{"formula": "SrP2PtW2O13", "sg": "P21/c", "case": "(001) surface", "xc": "ML-r²SCAN", "surface energy [J m⁻²]": 0.64}
{"formula": "Rb2TeF6", "sg": "I4/m", "case": "(100) surface", "xc": "ML-r²SCAN", "surface energy [J m⁻²]": 0.15}
{"formula": "strontium tin tantalum oxide Sr2Sn3Ta2O13", "sg": "P2_1/c, monoclinic", "case": "(10-1) face", "xc": "ML-r²SCAN", "surface energy [J m⁻²]": 1.18}
{"formula": "Ni2TeO5", "sg": "P-1, triclinic", "case": "(10-1) face", "xc": "ML-r²SCAN", "surface energy [J m⁻²]": 0.99}
{"formula": "iron ruthenium iridium germanide FeRuIrGe", "sg": "F-43m, cubic", "case": "(211) face", "xc": "ML-r²SCAN", "surface energy [J m⁻²]": 1.96}
{"formula": "Si2H4O2TeS", "sg": "Pc, monoclinic", "case": "(011) face", "xc": "ML-r2SCAN+rVV10", "surface energy [J m⁻²]": 0.25}
{"formula": "Ba-Mg-Cu compound BaMg5Cu2", "sg": "Immm, orthorhombic", "case": "(100) face", "xc": "ML-r²SCAN", "surface energy [J m⁻²]": 0.76}
{"formula": "ytterbium actinium sulfide YbAcS3", "sg": "Cmcm, orthorhombic", "case": "(010) face", "xc": "ML-r2SCAN+rVV10", "surface energy [J m⁻²]": 0.85}
{"formula": "In4Ti10N3O3", "sg": "Imm2, orthorhombic", "case": "(100) face", "xc": "ML-r²SCAN", "surface energy [J m⁻²]": 1.32}
{"formula": "manganese cobalt germanide MnCoGe4", "sg": "I4/m, tetragonal", "case": "(213) face", "xc": "ML-r²SCAN", "surface energy [J m⁻²]": 0.83}
{"formula": "C19H16ClNO3", "sg": "P2_1, monoclinic", "case": "(001) face", "xc": "ML-r²SCAN", "surface energy [J m⁻²]": 0.04}
{"formula": "Al-Zr compound AlZr", "sg": "Cmcm, orthorhombic", "case": "(010) face", "xc": "ML-r²SCAN", "surface energy [J m⁻²]": 1.69}